Estimates, from a fitted model

Columns: ML-estimated lattice constant a [ångströms]; ML-estimated thermal conductivity κ [W/(m K)]; ML-estimated temperature of fusion [K]; ML-estimated volume per atom V₀ [Å³ per atom]; ML-estimated highest Raman-active frequency [cm^-1]
Er₂C₃N₆ (space group R3̄c, #167): 7.54, 5.3, 1493, 15.09, 2200
Zn2SnGeAs4 (space group I-4): 5.719, 5.4, 1083, 23.7, 270
CaGe₃Pt (space group I4mm, #107): 4.431, 22.6, 1247, 19.64, 250
La-Mg-In compound LaMgIn (space group P6̄2m, #189): 7.76, 2.22, 1239, 28.3, 210
BaYbGe2Al2O2N5 (space group P63mc): 6.007, 4.90, 2026, 13.27, 970
vanadium hafnium nitride (V₀.₂Hf₀.₈N) (space group Fm3̄m, #225): 4.753, 13.5, 2986, 11.16, 620
lanthanum iron nickel silicide (LaFe₁.₆₂Ni₀.₃₈Si₂) (space group I4/mmm, #139): 4.065, 4.91, 1650, 16.58, 390
Ce0.41Gd0.59 (space group R-3m): 4.255, 6.2, 1205, 34.0, 140
thallium gadolinium samarium telluride (Tl₉Gd₀.₂Sm₀.₈Te₆) (space group I4/m, #87): 9.96, 0.453, 961, 32.1, 140
CuCoFeCrMn (space group Fm3̄m, #225): 3.933, 14.2, 1314, 12.27, 300
Ta₂Li₁₆N₈O (space group R3̄, #148): 6.95, 3.44, 1388, 9.67, 840
Rb2KWF6 (space group Fm-3m): 8.93, 1.23, 1046, 18.44, 490
Zr₃S₄Al₂ (space group P6₃/mmc, #194): 3.831, 10.6, 1834, 17.94, 390
barium praseodymium manganese oxide (BaPr₂MnO₅) (space group I4/mcm, #140): 7.54, 1.82, 2044, 15.41, 660
La-Zn-Ru compound La₄ZnRu (space group F4̄3m, #216): 13.37, 0.73, 978, 29.0, 180
Eu₄P₂S (space group I4/mmm, #139): 5.363, 1.70, 1784, 28.1, 250
Pt₄Zn₄La₈Pb₁₃O₃₇ (space group I4/m, #87): 8.64, 1.02, 1445, 15.00, 650
As₂H₈OsBr₆ (space group Fm3̄m, #225): 10.50, 0.97, 436, 18.46, 1800
holmium magnesium silicide (Ho₂MgSi₂) (space group P4/mbm, #127): 7.21, 17.0, 1942, 21.2, 360